# Output of a DFT surrogate for possibly hypothetical materials (not first-principles results)

With ML-r²SCAN, we obtain for Y3Mg3PdCuGa [P-6] a plasma energy of 3.5 eV. With ML-r²SCAN, we obtain for crystalline W3NbC4 on a-HfO2 (remark: a learned potential made the glass) a rigid work of separation of 1.6 J/m². With ML-r²SCAN, we obtain for Cu at infinite dilution in gold [Fm-3m] an enthalpy of solution from the pure element of 0.0 eV. Calculations on KHgPO4 (111) [Cmcm] with ML-r²SCAN yield a surface energy γ of 0.4 J/m². Calculations on AuAlS3 [Cc] with ML-r²SCAN yield a modulus of elasticity in shear of 12 GPa. With ML-r²SCAN, we obtain for Sc6CoGeP5S2 [I4mm] an E_f of -1.5 eV/atom. Calculations on CsGdI4 [Pbcm] with ML-r²SCAN yield a bulk modulus of 10 GPa. With ML-r²SCAN, we obtain for MgCuAu2 [P4/mmm] an electrical resistivity at 300 K of 5 μΩ-cm. With ML-r2SCAN+rVV10, we obtain for amorphous La48Te52 (remark: a learned potential made the glass) a density of 6.1 g/cm³. Calculations on a neutral lanthanum-site vacancy in SrLa2Sn2 [I4/mmm] (La-rich) with ML-r²SCAN yield an energy of formation of 2.1 eV. Calculations on PdCe3Te6 [P2_1/m] with ML-r2SCAN+rVV10 yield a plasma energy of 0.9 eV. With ML-r2SCAN+U, we obtain for NiIn2O5 [Pnma] an estimated E_gap of 0.6 eV. Calculations on the β-(InxGa1−x)2O3 (x = 0.25)–β-(AlxGa1−x)2O3 (x = 0.75) heterointerface grown on β-Ga2O3(010) with an ML model of a dielectric-dependent hybrid+SOC (remark: this method failed a lab check) yield a band offset VBM(β-In0.5Ga1.5O3) − VBM(β-Al1.5Ga0.5O3) of 0.2 eV. Calculations on AuMo on a-SiO2 with ML-r²SCAN (remark: a learned potential made the glass; this method failed a lab check) yield a WF_eff of 4.4 eV. Calculations on BiGeTe3 [P-31m] with ML-vdW-DF-cx yield an estimated E_gap of 0.1 eV. With ML-r2SCAN with HSE06 band edges, we obtain for the interface between RhSi and InAlP2(001) (remark: this method failed a lab check) an n-type barrier height of 1.2 eV. Calculations on Tl(0001) on Sc2Si2O7(110) (thortveitite structure) with ML-r2SCAN+rVV10 (remark: this method failed a lab check) yield an ideal work of separation (W_sep) of 0.4 J/m². Calculations on SmHP4O12 [P-1] with ML-r²SCAN yield an E_f of -2.5 eV/atom. With an ML model of a dielectric-dependent hybrid+SOC, we obtain for the BaxPb1−xSnO3 (x = 0.5)–LaAlxLu1−xO3 (x = 0.25) heterointerface grown on KNbO3(001) (remark: this method failed a lab check) a band offset VBM(Ba0.5Pb0.5SnO3) − VBM(LaAl0.25Lu0.75O3) of -0.5 eV. With ML-r²SCAN, we obtain for Pd5P3 (111) [Cmmm] a work function φ of 4.9 eV. With ML-r²SCAN, we obtain for AgGa2Se3I [P1] (temperature: 300) an isotope-pure κph at T = 300 K, averaged over directions (BTE, r2SCAN) of 1.0 W/m·K. Calculations on PtSc on a-SiO2 with ML-r²SCAN (remark: a learned potential made the glass; this method failed a lab check) yield a WF_eff of 3.5 eV. With ML-HSE, we obtain for tin incorporated on the antimony sublattice in Hf2Pd2AlSb [I-42d] (remark: further charges may be stable) an acceptor ionization energy (-1/0) of 0.0 eV. With ML-r2SCAN+rVV10, we obtain for MgB2(0001) on TmTl(110) (remark: this method failed a lab check) a separation work of 4.0 J/m². Calculations on MnTcO5 [I-4] with ML-r2SCANh yield an optical dielectric constant of 4.8. Calculations on amorphous Si43Ba40Al17 oxide with ML-r2SCAN+rVV10 (remark: a learned potential made the glass) yield an E_form of -3.2 eV/atom. Calculations on the (001) surface of Cu2GaAl2 [Pmmn] with ML-r²SCAN yield a work function φ of 4.5 eV. With ML-r2SCAN with HSE06's shift, we obtain for amorphous Zr43Ti41Bi16 oxide (remark: a learned potential made the glass; this method failed a lab check) an estimated Tauc band gap of 4.0 eV. With ML-r²SCAN, we obtain for Ba2Sr3Ca5V20N40 [P-1] a valence-band hole effective mass of 5 m_e. With ML-r²SCAN, we obtain for Nb6C5 on α-Ga2O3(0001) an areal energy density of the interface of -0.3 J/m². Calculations on NbV6Ru5 [Cmmm] with ML-revTPSS yield an E_f of -0.3 eV/atom. With ML-r2SCAN+rVV10 with HSE06 band edges, we obtain for P-6m2 NbN(10-10) on P21/c La2SiO5(100), fit 2 (remark: this method failed a lab check) an n-type barrier height of 3.9 eV.